A fitted model's guesses for real and hypothetical materials (not simulated directly):

ML-r²SCAN run on ZrRhSn2 [Cmmm] finished: estimated Eg = 0.00 eV
ML-r²SCAN run on Ba2Zn5Sn [Cmcm] finished: plasma frequency = 2.59 eV
ML-r2SCAN+rVV10 run on yttrium scandium bismuth antimonide Y2Sc2BiSb [No. 107] finished: shear modulus G = 41.3 GPa
ML-r2SCAN+rVV10 run on (001)-oriented distrontium silicate surface [No. 62] finished: E_surf = 1.00 J/m²
ML-r2SCAN+rVV10 run on elemental phosphorus [No. 64], dilute boron on a lattice site (BP) finished: E_sol relative to the pure solute element = 0.88 eV
ML-r2SCAN+rVV10 run on Sn6OSe3S2 [No. 12] finished: estimated Eg = 0.00 eV
ML-r2SCAN+rVV10 with HSE06 band edges run on Mo(111) on a BaCO3(101) substrate (remark: this method failed a lab check) finished: electron barrier height = 1.98 eV
an ML model of the study of adsorption in HSE06+D4 (starting from r2SCAN+rVV10's structures) run on scandium barium nitride Sc2Ba6N7 [No. 225], (110) surface finished: HSE06-D4 Ead of S = -2.57 eV
ML-r2SCAN with HSE06 band edges run on dibarium germanate [No. 14], hydrogen in an interstitial position (H_i), optimal growth conditions for forming the defect (remark: further charges may be stable) finished: midgap formation energy = 0.68 eV
ML-r2SCAN+rVV10 run on rubidium barium mercury antimonide RbBaHgSb [No. 216] finished: hole effective mass mh* = 0.49 m₀
ML-r2SCAN+rVV10 with HSE06 band edges run on P-6m2 MoC(10-10) on P42/mnm CoF2(101) (remark: this method failed a lab check) finished: electron barrier height = 2.91 eV
ML-r²SCAN run on ZrScGe4Rh9Au9 [No. 123] finished: shear modulus G = 46.0 GPa
ML-r2SCAN+rVV10 run on Na3AsSe4 [No. 217] finished: me* = 0.47 m₀
ML-r²SCAN run on gold scandium antimonide Au2Sc2Sb [No. 194], (10-12) surface finished: work function φ = 3.77 eV
ML-r²SCAN run on Y5NiGePt11Rh3 [No. 129] finished: plasma frequency = 3.12 eV
ML-r2SCAN+rVV10 with HSE06 band edges run on P42/mnm RuO2(101) on I4/mmm Ba2PbO4(001) (remark: this method failed a lab check) finished: electron barrier height = 0.16 eV
ML-HSE run on magnesium zirconium titanium sulfide Mg8Zr7TiS24 [No. 159], chlorine dopant on a sulfur site (ClS) (remark: further charges may be stable) finished: ε(+/0) − Ev = 1.82 eV
ML-r2SCAN with HSE06 band edges run on AlGaAs2(110) with a Hf2Si overlayer (remark: this method failed a lab check) finished: electron barrier height = 0.71 eV
ML-HSE06 + SOC run on Si0.71875Ge0.21875Sn0.0625/Hg0.3125Zn0.5625Mg0.125S0.3125Se0.6875 on Si0.25Ge0.75(110) (remark: this method failed a lab check) finished: conduction band step from Si0.71875Ge0.21875Sn0.0625 to Hg0.3125Zn0.5625Mg0.125S0.3125Se0.6875 = -0.29 eV
ML-r2SCAN and r2SCAN+rVV10 run on Ge2SeS3 [No. 8] finished: static dielectric constant κ = 6.07
ML-r²SCAN run on GaAs(001) with a NbSn2 overlayer finished: interfacial energy = 0.87 J/m²
ML-r2SCAN with HSE06 band edges run on magnesium cadmium selenide MgCd2Se3 [No. 44], interstitial selenium (Se_i), optimal growth conditions for forming the defect (remark: further charges may be stable) finished: midgap formation energy = 1.55 eV
ML-HSE run on scandium tin tantalum oxide ScSnTaO6 [No. 102] finished: electronic contribution to the dielectric constant = 4.24
ML-r2SCAN+U run on Ni6SnSb6Ru3O23 [No. 1] finished: E_f = -1.34 eV/atom